RuSiO4 (0 1 3) in P1; ML-DFT-r2SCAN; adsorption energy of OH by r2SCAN 0.03 eV
Y2TiAs (0 0 1) in Immm; ML-DFT-r2SCAN; adsorption energy of H by r2SCAN -0.89 eV
In30Co5Cu2Pt3 (0 1 2) in Pmn21; ML-RPBE; adsorption energy of H by RPBE -0.19 eV
Rh2AuGa (1 1 0) in Fm-3m; ML-RPBE; adsorption energy of S by RPBE -1.42 eV